Estimates, from a fitted model

Columns: ML-estimated volume per atom [Å³]; ML-estimated highest zone-center phonon frequency [THz]; ML-estimated bulk modulus [GPa]; ML-estimated energy of formation [eV/atom]; ML-estimated melting point [K]
BaCe0.9La0.1RbTe3 = 41.0, 4.80, 22, -1.75, 1400
H9SbAu2Rh2C2S3 = 13.42, 77.4, 28, -0.12, 630
KCuPS3 = 22.8, 16.8, 26, -0.75, 870
FeHg(SeCN)4 = 21.4, 60.9, 15, 0.29, 560
La0.18Yb0.02Pr0.2Nd0.2Sm0.2Tb0.2B6 = 10.25, 37.0, 160, -0.48, 2700
Nd4Si2Te7S3 = 28.1, 13.0, 46, -1.32, 1400
RbCI4O2 (C2/c) = 32.0, 36.0, 11, -0.76, 520
Tm2InZr2 = 25.2, 5.72, 72, -0.36, 1600